formula & symmetry & functional & static permittivity \\
\hline
AgCl & Fm-3m & ML-r2SCAN and r2SCAN+rVV10 & 10.9 \\
K2UGeO6 & P42/m & ML-r²SCAN & 9.9 \\
Fe$_{4}$OF$_{6}$ & C2/c, No. 15 & ML-PBEsol+U & 8.7 \\
FeO$_{2}$H & Pmn2$_{1}$, No. 31 & ML-r2SCAN+U and HSE06 & 15.6 \\
Mn$_{3}$Rb$_{2}$Te$_{4}$ & Ibam, No. 72 & ML-r2SCAN+rVV10 and HSE06 & 8.0 \\
NbAs$_{2}$O$_{6}$ & P1, No. 1 & ML-r2SCAN+U and HSE06 & 15.4 \\
CdNd$_{2}$O$_{4}$ & P6$_{1}$, No. 169 & ML-r²SCAN & 15.5 \\
Cs2VAg3Se3S2 & R3 & ML-r²SCAN & 8.5 \\
VGa8Cu7Te7S8O & Cc & ML-r²SCAN & 12.8 \\
Ba2SrMo8Au6S4O48 & C2/m & ML-r²SCAN & 9.2 \\
SnFe$_{2}$ZnO$_{6}$ & R3, No. 146 & ML-r²SCAN & 19.2 \\
Mo$_{2}$Tl$_{2}$TeO$_{9}$ & P2$_{1}$/c, No. 14 & ML-r2SCAN and r2SCAN+rVV10 & 21.1 \\
MoNbZnO$_{4}$ & R3c, No. 161 & ML-r2SCAN+U and HSE06 & 15.8 \\
Sr2ZnC2OS6 & P-421m & ML-r²SCAN & 7.6 \\
KLuMgF6 & Cm & ML-r²SCAN & 6.9 \\
Ga$_{3}$In$_{2}$P$_{3}$Se$_{3}$S & C2/c, No. 15 & ML-r²SCAN & 11.9 \\
Rb$_{2}$SiTe$_{4}$ & R-3, No. 148 & ML-r2SCAN and r2SCAN+rVV10 & 8.7 \\
Zr$_{3}$MgCeN$_{6}$ & R3m, No. 160 & ML-r²SCAN & 59.6 \\
La$_{2}$SrO$_{4}$ & Pnma, No. 62 & ML-PBE0 & 30.8 \\
AlPb$_{2}$SbO$_{6}$ & R3, No. 146 & ML-r2SCAN+U and HSE06 & 31.6 \\
Sc$_{3}$Zn$_{3}$GePbF$_{21}$ & C2, No. 5 & ML-PBE0 & 11.5 \\
Ga$_{10}$Si$_{2}$O$_{19}$ & Cmc2$_{1}$, No. 36 & ML-r²SCAN & 8.9 \\
AgZn$_{4}$Mn$_{2}$Sr$_{2}$As$_{5}$ & P2$_{1}$2$_{1}$2, No. 18 & ML-r2SCAN and r2SCAN+rVV10 & 22.5 \\
CuLiNa$_{2}$F$_{5}$ & Ima2, No. 46 & ML-r2SCAN+U, with HSE06's ε∞ & 6.8 \\